Output of a DFT surrogate for real and hypothetical materials.

[ML-DFT-r2SCAN] orthorhombic Tb2Sc2Zn2GaNi2 (#44): Drude plasma frequency = 3.04 eV
[ML-DFT-r2SCAN] orthorhombic Pt4Cu3Hg2 (#65) (remark: without LO-TO splitting): highest Γ-point phonon frequency = 227 1/cm
[ML-r2SCAN+rVV10] monoclinic TlBaRhS4 (#11) (remark: without LO-TO splitting): highest Γ-point phonon frequency = 385 1/cm
[ML-DFT-r2SCAN] aluminum containing dissolved rhodium at 850 kelvin: GB segregation free energy = -0.51 eV
[ML-DFT-r2SCAN] rhombohedral CrTiC2 (#166): G-modulus = 207 GPa
[ML-DFT-r2SCAN] monoclinic NaMg3TaMo3N8 (#4): effective hole mass = 0.76 m₀
[ML-DFT-r2SCAN] tetragonal Ru4Rh5 (#139): resistivity ρ at 300 K = 11.6 μΩ-cm
[ML-DFT-r2SCAN] Ni2P in contact with AlGaN2(10-10): interface energy per unit area = 1.55 J m⁻²
[ML-DFT-r2SCAN] orthorhombic CaCe2Gd6Lu4O19 (#33), neutral Lu monovacancy (V_Lu), Lu-rich growth conditions: E_f = 5.36 eV
[ML-DFT-HSE06] C12H8CdI2N4O (P21): predicted energy band gap = 2.79 eV
[ML-DFT-r2SCAN] tetragonal Na2Au2Zn (#139): bulk modulus K = 43.8 GPa
[ML-DFT-PBEsol] tetragonal La2NTe (#129): G-modulus = 27.9 GPa
[ML-r2SCAN+rVV10] monoclinic Zr2FeSb (#11), Fe_Zr + Zr_Fe antisite pair, charge: 0: formation energy of a close antisite pair = 2.48 eV
[ML-DFT-r2SCAN] monoclinic Eu2Si2O7 (#12), calculated at 300 K: isotopically pure lattice thermal conductivity = 5.3 W/m·K
[ML-r2SCAN+rVV10] triclinic CsSb2Br7 (11-3) surface (#2): surface energy γ = 0.17 J m⁻²
[ML-DFT-r2SCAN] rhombohedral Mg2AlSbO6 (#148): heat of formation = -2.57 eV atom⁻¹
[ML-DFT-r2SCAN] monoclinic Rb3LiSiNi2O6F3 (#11): static dielectric constant = 8.4
[an ML model of the study of adsorption in HSE06+D4 (starting from r2SCAN's structures)] orthorhombic PtGe (011) surface (#62): H adsorption energy (HSE06+D4) = -0.34 eV
[ML-DFT-r2SCAN] half-Heusler HfPtSn: ε∞ = 14.9
[ML-DFT-HSE06] orthorhombic Cs2CrRuO4 (#36): predicted energy band gap = 2.31 eV
[ML-r2SCAN+rVV10] amorphous Fe45Hf34Al21 oxynitride with 55% N (remark: a learned potential made the glass): density = 7.04 g cm⁻³
[ML-r2SCAN+rVV10] La4SeS5 (Immm): effective hole mass = 1.11 m₀
[ML-DFT-r2SCAN] amorphous Hf35Ti35N30 oxide (remark: a learned potential made the glass): static dielectric constant ε0 = 19.0
[ML-r2SCAN with HSE06's shift] amorphous Sn17As16Se67 (remark: a learned potential made the glass; this method failed a lab check): predicted Eg (Tauc) = 1.28 eV
[ML-r2SCAN+rVV10] Fm-3m HoAs(100) on Pm-3m ThRh3(110), fit 3 (remark: this method failed a lab check): interfacial work of separation = 2.97 J m⁻²
[ML-DFT-HSE06] monoclinic CaHfC2O7 (001) surface (#5), from the bulk band edges: ionization potential = 9.56 eV
[ML-DFT-r2SCAN] Sc4TiO8 (C2/m): effective hole mass = 3.19 m₀
[ML-DFT-r2SCAN] ZrRu2 in contact with AlGaAs2(001): interface energy per unit area = 0.44 J m⁻²
[ML-DFT-r2SCAN] orthorhombic BaCa2ZnS4 (#63), neutral S monovacancy (V_S), S-rich growth conditions: E_f = 3.92 eV
[ML-r2SCAN+rVV10] orthorhombic Ba2S3 (102) surface (#62): surface energy γ = 0.55 J m⁻²
[ML-r2SCAN+rVV10] Pt(111) on MgGa2O4(001) (spinel structure) (remark: this method failed a lab check): interfacial work of separation = 1.03 J m⁻²
[ML-r2SCAN with HSE06 band edges] triclinic CuWF8 (#2), substitutional Mg on the Cu site (Mg_Cu), optimal growth conditions for forming the defect (remark: further charges may be stable): defect formation energy E^f for a mid-gap Fermi level = 0.51 eV